crystal & space group & system & functional & result \\
\hline
Ca$_{3}$La$_{2}$Hf$_{5}$In$_{30}$ & P4/mmm, #123 & - & ML-r²SCAN & absorptive part ε$_{2}$ of the interband dielectric function averaged from 800 to 2500 nm 55 \\
NaKFe$_{2}$Cl$_{8}$ & C2/m, #12 & - & ML-r2SCAN+U+rVV10 & energy offset ΔE to the next same-spin valence band 0.01 eV \\
RbMgH$_{3}$ & Pnma, #62 & - & ML-r²SCAN & phonon free energy at 298 K 80 meV/atom \\
Mn$_{2}$Ni$_{9}$Ga & P4/mmm, #123 & - & ML-r²SCAN & resistivity–mean free path product (ρλ) 11 ×10⁻¹⁶ Ω m² \\
MgRh$_{2}$O$_{4}$ & Fd$\bar{3}$m, #227 & temperature: 300 K & ML-r²SCAN & lattice thermal diffusivity 22 mm²/s \\
LaCoZnGa$_{2}$ & P4/mmm, #123 & - & ML-r²SCAN & reflectance at a wavelength of 450 nm 51 % \\
Zn$_{3}$Rh$_{2}$O$_{6}$ & R3m, #160 & - & ML-r²SCAN & maximum thin-film energy harvesting figure of merit 0.6 GPa \\
Ag$_{3}$Co$_{8}$Cu & P6$_{3}$mc, #186 & - & ML-r²SCAN & interband ε$_{2}$ at 3 eV 11 \\
PdSn2As2S2 & C2/m & - & ML-r2SCAN+rVV10 & minimum unscreened ħω_p over polarizations 1.7 eV \\
PdSi & Pnma & neutral Si vacancy, Si-rich & ML-r²SCAN & formation energy without structural relaxation 1.1 eV \\
Hf$_{3}$Al$_{7}$As$_{2}$Ru$_{3}$ & P$\bar{3}$m1, #164 & - & ML-r²SCAN & position of the reflectivity dip 468 nm \\
Zr$_{2}$Sb & I4/mmm, #139 & - & ML-r²SCAN & predicted E$_{g}$ (with SOC) 0.0 eV \\
PtSeO$_{3}$ & C2/m, #12 & - & ML-r2SCAN+rVV10 & phonon free energy at 100 K 64 meV/atom \\
Sc$_{3}$ZnGa$_{3}$ & Cmcm, #63 & - & ML-r²SCAN & reflectance at a wavelength of 633 nm 54 % \\
MgHfWO$_{6}$ & Pmn2$_{1}$, #31 & - & ML-r²SCAN & κ$_{min}$ 1.4 W m⁻¹ K⁻¹ \\
NaMnAsO4 & Pnma & - & ML-r2SCAN+U shifted to the HSE06 gap & direct absorption coefficient at 589 nm 0 per μm \\
Mn$_{3}$Pd$_{2}$F$_{11}$ & P2, #3 & - & ML-r2SCAN+U+rVV10 shifted to the HSE06 gap & n$_{∞}$ 1.9 \\
Mg2CdO3 & Immm & - & ML-r²SCAN & average longitudinal optical (LO) phonon energy 71 meV \\
(210)-oriented CaS surface & Fm$\bar{3}$m, #225 & - & ML-r2SCAN+rVV10 & mean in-plane tensile surface stress 0.6 N/m \\
Ba$_{2}$MnAu$_{3}$ & Fmmm, #69 & - & ML-r²SCAN & predicted E$_{g}$ (with SOC) 0.0 eV \\
La$_{4}$Ag$_{3}$Zn & Pmm2, #25 & - & ML-r²SCAN & electronic density of states at the Fermi level N(E$_{F}$) 0.9 per eV per atom \\
Sr$_{2}$CrF$_{6}$ & P4$_{2}$/mnm, #136 & - & ML-r2SCAN+U & phonon free energy at 1000 K -342 meV/atom \\
U$_{6}$Al$_{5}$V$_{2}$Rh$_{3}$W$_{2}$ & Pnnm, #58 & - & ML-r²SCAN & best-axis ρλ 23 ×10⁻¹⁶ Ω m² \\
KGd$_{2}$CuS$_{4}$ & Cmcm, #63 & temperature: 300 K & ML-r²SCAN & mode-heat-capacity-weighted average anharmonic linewidth as a percentage of frequency 2.3 \\